These notes report only estimates from a machine-learned model of what the named methods would give, not calculations or measurements. Some random noise has been added.

With exchange and correlation described by ML-predicted r2SCAN+rVV10, the interfacial work of separation for Ti(0001) in contact with TeO2(101) (paratellurite structure) across an interface containing 4.6 F atoms per square nanometre (remark: this method failed a lab check: a work of adhesion's change between two substrates) is about 4.77 J/m².
The short answer is that the ML-predicted r2SCAN work of separation for the Ni(111)/ZrO2(001) (tetragonal zirconia structure) interface with 7.7 Cl atoms per square nanometre (remark: not checked against measurements) is 0.2 J/m2.
Q: What is the ML-predicted r2SCAN work of separation (relaxed separated slabs minus the joined interface, per unit area, with the impurity on its preferred side) for Al(001) on Ga2O3(010) (β-gallia structure) with F at a coverage of 0.50 ML where the two meet (remark: not checked against measurements)? A: 1.9 J/m2.
Using ML-predicted r2SCAN+rVV10, we find that the work of separation (relaxed, with the impurity staying on whichever surface gives the lower energy) for a layer of Nb(110) on a substrate of Zr-ended orthorhombic perovskite-type CaZrO3(010) with Mn at 11.7 atoms per nm² sandwiched between them (remark: this method failed a lab check: a work of adhesion's change between two substrates) is about 2.1 J/m².
For the relaxed film-substrate work of separation for an interface holding Cr at 1/3 monolayer coverage between Ru(0001) and Sr-ended SrSnO3(010) (orthorhombic perovskite structure) (remark: this method failed a lab check: a work of adhesion's change between two substrates), the ML-predicted r2SCAN+rVV10 value is 2.73 J/m2.
The value we adopt for the ML-predicted r2SCAN work of separation (relaxed separated slabs minus the joined interface, per unit area, with the impurity on its preferred side) of an overlayer of Ir(001) on scheelite-type LiYF4(112) with 1.1e15 S atoms per square centimetre at the buried interface (remark: not checked against measurements) is 0.1 J/m2.
Within the ML-predicted r2SCAN+rVV10 approximation, the relaxed separation work for Al(111) on Si3N4(10-10) (β-silicon nitride structure) with 5.7 Mn atoms per square nanometre between them (remark: this method failed its lab check) takes the value about 3.01 J/m².
ML-predicted r2SCAN+rVV10 predicts the work of separation after relaxation for the Cu(111)/WSi2(001) (molybdenum disilicide structure) junction incorporating an amount of S equivalent to 0.20 ML (remark: this method has passed no lab check, and failed one on pairs that react) to be 2.1 J/m².
Checked the ML-predicted r2SCAN separation energy per unit area (after relaxation, impurity kept on the side that minimizes the energy) for the Al(111)-on-HfO2(101) (tetragonal zirconia structure) interface carrying 1.3e15 atoms/cm² of O (remark: not checked against measurements) and got 1.5 J/m².
ML-predicted r2SCAN puts the interfacial work of separation (both surfaces relaxed, impurity retained by the one that binds it more strongly) for Ag(111) on Mo5Si3(101) (W5Si3 structure) with 1/4 ML of O between them (remark: not checked against measurements) at about 1.34 J/m2.
The relaxed separation energy per unit area for Li3PO4(110) (lithiophosphate structure) covered first with 2.6 O atoms per square nanometre and then with Rh(111) (remark: this method failed a lab check: a work of adhesion's change between two substrates), according to ML-predicted r2SCAN+rVV10, is 0.6 J/m2.
Estimated relaxed work of separation for Nb(110) on MoO2(010) (tugarinovite structure) with a sheet density of 6.8e14 Ti atoms per cm² between them (remark: this method has passed no lab check, and failed one on pairs that react) (ML-predicted r2SCAN+rVV10): about 3.04 J/m2.
Checked the ML-predicted r2SCAN relaxed work of adhesion for the NiAl(110)/VSi2(11-21) (C40 structure) boundary decorated with Ti at 0.50 monolayer coverage (remark: not checked against measurements) and got 3.11 J/m2.
The entry for Cu(111)/MoO2(-101) (tugarinovite structure) with F at an areal density of 7.4 nm^-2 between film and substrate (remark: not checked against measurements) records the ML-predicted r2SCAN relaxed work of adhesion as 1.41 J/m2.
Note on the Sb(0001)/matlockite-type LaOBr(001) stack with 3.6 atoms/nm² of P between the layers (remark: this method failed a lab check: a work of adhesion's change between two substrates): separation energy per unit area (after relaxation, impurity kept on the side that minimizes the energy) with ML-predicted r2SCAN+rVV10 is about 0.2 J/m2.
With the ML-predicted r2SCAN+rVV10 functional, the relaxed work of separation (impurity left on the energetically preferred surface) for the Zr(0001)/Hf-ended HfB2(0001) (aluminium diboride structure) junction incorporating Zr at a coverage of 3/4 ML (remark: this method has passed no lab check, and failed one on pairs that react) works out to 3.6 J/m².
According to ML-predicted r2SCAN, the separation energy per unit area (after relaxation, impurity kept on the side that minimizes the energy) for the interface between Cu(001) and FeSi-type CoSi(110) containing Cl at 0.44 monolayer coverage (remark: not checked against measurements) equals 0.09 J/m2.
